Learned estimates of DFT results for materials that may not exist (not first-principles results).

| formula | symmetry | method | predicted energy band gap [eV] |
|---|---|---|---|
| AgSbAuO5 | Cmmm | ML-HSE06 | 1.03 |
| Ca3Sr2SF8 | P-3m1 | ML-HSE06 | 4.87 |